Calculated results with some random noise added

{"formula": "hexagonal boron nitride", "case": "magnesium substitutional on boron next to a carbon substitutional on boron (Mg_B–C_B)", "xc": "approximate HSE", "pairing energy (E_F = E_v + E_g/2, isolated defects minus complex) [eV]": 1.78}
{"formula": "cubic carbon", "sg": "Fd-3m", "case": "substitutional tin impurity next to a substitutional magnesium impurity (Sn_C–Mg_C)", "xc": "approximate HSE", "pairing energy (Mg_C (q = +1) + Sn_C (q = 0) -> (Mg_C-Sn_C) (q = +1), isolated defects minus complex) [eV]": 4.96}
{"formula": "m-zirconium(IV) oxide", "case": "oxygen-site vacancy next to a germanium substitutional on zirconium (V_O–Ge_Zr)", "xc": "approximate HSE", "acceptor level (0/-1) above E_v [eV]": 4.39}
{"formula": "2H-aluminium nitride", "case": "hydrogen interstitial defect next to a titanium substitutional on aluminum (H_i–Ti_Al)", "xc": "approximate HSE", "pairing energy (E_F = E_v + E_g/2, isolated defects minus complex) [eV]": 0.33}
{"formula": "monoclinic hafnium(IV) oxide", "sg": "P2_1/c", "case": "scandium substitutional on hafnium next to a barium substitutional on hafnium (Sc_Hf–Ba_Hf)", "xc": "approximate HSE", "remark": "the host may rearrange around Ba_Hf–Sc_Hf(-1)", "transition level (-1/-3) above E_v [eV]": 2.35}
{"formula": "sinoite (disilicon dinitride oxide)", "case": "carbon substitutional on nitrogen next to a carbon substitutional on nitrogen (C_N–C_N)", "xc": "approximate HSE", "acceptor level (0/-1) above E_v [eV]": 2.31}
{"formula": "zinc-blende InP", "sg": "F-43m", "case": "P on In's site next to a vacancy of In", "xc": "approximate HSE", "remark": "P_In–v_In(+1) can rearrange into a lower defect; P_In–v_In can rearrange into a lower defect; v_In can rearrange into a lower defect", "pairing energy (P_In (q = +2) + V_In (q = -1) -> (P_In-V_In) (q = +1), isolated defects minus complex) [eV]": 0.93}
{"formula": "3C-carborundum", "case": "carbon-site vacancy next to a nitrogen substitutional on carbon (V_C–N_C)", "xc": "approximate HSE", "pairing energy (neutral pair from neutral constituents, isolated defects minus complex) [eV]": 0.28}